Surrogate-model predictions

- P6/mmm LaGa2 (0001) on a Fm-3m zirconia (111) substrate: estimated r2SCAN+rVV10 (remark: this method failed a lab check: work of separation) W_sep 1.4 J/m²
- Fd-3m HfMo2 (111) on a R-3m RbTbS2 (10-14) substrate: estimated r2SCAN+rVV10 (remark: this method failed a lab check: work of separation) W_sep 1.8 J/m²
- yttrium monosilicide (010)/lanthanum (001) interface: estimated r2SCAN+rVV10 (remark: this method has passed no lab check, and failed one on pairs that react) W_sep 1.7 J/m²
- Fm-3m potassium chloride (100) on a P4/mmm potassium tetrachloroplatinate (001) substrate: estimated r2SCAN+rVV10 W_sep 0.2 J/m²
- P63/mmc Cr2AlC(0001) on I41/amd TiO2(101): estimated r2SCAN+rVV10 (remark: this method failed a lab check: work of separation) W_sep 2.3 J/m²
- lead fluoride (110)/platinum (111) interface: estimated r2SCAN+rVV10 (remark: this method failed a lab check: a work of adhesion's change between two substrates) W_sep 0.7 J/m²
- P-62m Pt2Ge (10-10) on a P4/mbm Hf3Si2 (110) substrate: estimated r2SCAN+rVV10 W_sep 5 J/m²
- P6_3/mcm pentatitanium trisilicide (10-11) on a Cmcm tantalum monoboride (111) substrate: estimated r2SCAN+rVV10 W_sep 4.7 J/m²
- C2/c Cu6Sn5 (001) on a Cmc2_1 Gd3GaO6 (110) substrate: estimated r2SCAN+rVV10 (remark: this method failed a lab check: work of separation) W_sep 0.9 J/m²
- iridium monosilicide (011)/palladium (111) interface: estimated r2SCAN+rVV10 (remark: this method has passed no lab check, and failed one on pairs that react) W_sep 3.7 J/m²
- I4/mmm Y2BiO2 (101) on a R-3 MgPdF6 (01-12) substrate: estimated r2SCAN+rVV10 (remark: this method failed a lab check: work of separation) W_sep 3.4 J/m²
- P-6m2 tungsten carbide (10-11) on an I4_1/amd yttrium disilicide (101) substrate: estimated r2SCAN+rVV10 W_sep 3.1 J/m²
- P2_1/m Ta2Se3 (10-1) on a Fm-3m tantalum carbide (100) substrate: estimated r2SCAN+rVV10 W_sep 0.9 J/m²
- Fm-3m niobium nitride (100) on a P6/mmm zirconium diboride (10-11) substrate: estimated r2SCAN+rVV10 W_sep 2.6 J/m²
- Im-3m vanadium (110) on a Pmn2_1 tungsten ditelluride (001) substrate: estimated r2SCAN+rVV10 W_sep 1.8 J/m²
- Pnma IrGe (101) on a P4/mmm PdHg (111) substrate: estimated r2SCAN+rVV10 W_sep 2.4 J/m²
- Fm-3m lanthanum (100) on an I4_1/a strontium molybdate (001) substrate: estimated r2SCAN+rVV10 (remark: this method failed a lab check: work of separation) W_sep 2.5 J/m²
- P63/mmc MnSb(10-10) on P42/mmc PtS(101): estimated r2SCAN+rVV10 (remark: this method failed a lab check: work of separation) W_sep 1.3 J/m²
- Fm-3m ceria (110) on an I4/mcm silver tetrafluoroaurate (110) substrate: estimated r2SCAN+rVV10 W_sep 1.1 J/m²
- I4_1/amd dimolybdenum nitride (100) on a Fm-3m neodymium monosulfide (100) substrate: estimated r2SCAN+rVV10 W_sep 2 J/m²
- P6_3/mmc rhenium (10-10) on an I4/mmm titanium trialuminide (101) substrate: estimated r2SCAN+rVV10 W_sep 4.5 J/m²
- Al-terminated Ta2AlC (0001)/platinum (001) interface: estimated r2SCAN+rVV10 (remark: this method has passed no lab check, and failed one on pairs that react) W_sep 5.8 J/m²
- Pb(111) on ZrO2(111) (baddeleyite structure): estimated r2SCAN+rVV10 (remark: this method failed a lab check: a work of adhesion's change between two substrates) W_sep 0.4 J/m²
- P-3m1 MgAl2C2 (10-11) on a P-42_1m barium trisulfide (100) substrate: estimated r2SCAN+rVV10 W_sep 1 J/m²
- Mo-terminated trimolybdenum silicide (001)/CuAu (101) interface: estimated r2SCAN+rVV10 (remark: this method has passed no lab check, and failed one on pairs that react) W_sep 3.2 J/m²
- R-3c indium fluoride (0001) on an I-42d CuPN2 (100) substrate: estimated r2SCAN+rVV10 W_sep 1 J/m²
- P4_2/mnm tantalum dioxide (101) on a Pnnm osmium diantimonide (010) substrate: estimated r2SCAN+rVV10 (remark: this method failed a lab check: work of separation) W_sep 1.4 J/m²
- R-3m PtCoO2 (0001) on a P6_3/mmc dysprosium (0001) substrate: estimated r2SCAN+rVV10 W_sep 6.1 J/m²
- Fm-3m silver (111) on a R3m potassium bromate (11-20) substrate: estimated r2SCAN+rVV10 (remark: this method failed a lab check: work of separation) W_sep 0.6 J/m²
- P-3m1 Sb2Te (0001) on a R-3m Ge4As2Te7 (0001) substrate: estimated r2SCAN+rVV10 (remark: this method failed a lab check: work of separation) W_sep 0.4 J/m²
- Pm-3m LaCd (100) on a Fm-3m lithium fluoride (100) substrate: estimated r2SCAN+rVV10 (remark: this method failed a lab check: work of separation) W_sep 0.4 J/m²
- Pnma nickel germanide (001) on a Fm-3m cobalt disilicide (110) substrate: estimated r2SCAN+rVV10 W_sep 2.5 J/m²